# Learned estimates of DFT results for real and hypothetical materials

ML-DFT (r2SCAN) predicts that Ca2BaF6 (Pnnm) has a hole Fröhlich parameter αh of 19.1.
ML-hybrid DFT (HSE06) gives interstitial Cu in Cu2 Lu1 O4 Y1 (R-3m) (remark: further charges may be stable) a (0/-) charge transition level below the CBM of 0.92 eV.
ML-DFT (r2SCAN) predicts that Mg1 W1 Y2 (P4/mmm) has an inverse volume compressibility of 58 GPa.
ML-r2SCAN shifted to the HSE06 gap gives O8 Pu1 Sm3 (R-3m) an energy at which direct absorption first reaches 10 per micrometre of 2.94 eV.
ML-DFT (r2SCAN) gives Nb4NiIr3W5 (Amm2) a hyperbolic window width of 0.000 eV.
ML-r2SCAN+rVV10 shifted to the HSE06 gap predicts that In4SnSe7 (Pc) has a predicted absorption onset energy minus bandgap of 0.142 eV.
ML-DFT (r2SCAN) gives Fe1 Mn1 Ru4 Ta2 (P4/mmm) a magnetisation μ0M of 0.771 T.
ML-hybrid DFT (HSE06) predicts that Bi2 Pt1 S10 Sb6 Se3 (P21/c) has a normal-incidence reflectivity from ε∞ of 0.301.
ML-r2SCAN+rVV10 with HSE06 band edges predicts that the cubic KBr(110)/cubic CdTe(111)B heterointerface has a conduction-band offset (KBr minus CdTe) of 1.92 eV.
ML-hybrid DFT (HSE06) predicts that Ba2SrMoO6 (P21/c) has a refraction index of 2.03.
ML-DFT (r2SCAN) gives Ba1 Ca2 Mg1 O8 Si2 (P-1) a frequency of the most intense IR-active phonon of 920 cm⁻¹.
ML-r2SCAN+rVV10 gives tetragonal YSi2(001) on a cubic Si(100) substrate a minimum atom–atom distance between film and substrate of 2.32 Å.
ML-r2SCAN+rVV10 predicts that Na2CN2 (sodium cyanamide) (C2/m) has an energy of cohesion of 4.52 eV/atom.
ML-r2SCAN and r2SCAN+rVV10 gives C1 O6 Te1 Y1 (Cmce) a refraction index of 1.89.
ML-r2SCAN+rVV10 with HSE06 band edges gives Pm-3m SrTiO3(110) on P-4m2 AlGaAs2(100) [zincblende (110)], fit 4 a conduction-band offset (SrTiO3 minus AlGaAs2) of -1.69 eV.
ML-DFT (r2SCAN) gives Ag2 Al12 Au1 Ir3 La6 (Amm2) a lightness (L*) of 78.5.